Output of a DFT surrogate.

an ML model of a dielectric-dependent hybrid + spin-orbit coupling run on BaSnO3/BiScO3, coherently strained to (001)-oriented LaScO3 (remark: this method failed a lab check) finished: valence band discontinuity ΔE_v (positive if higher in BaSnO3) = -1.34 eV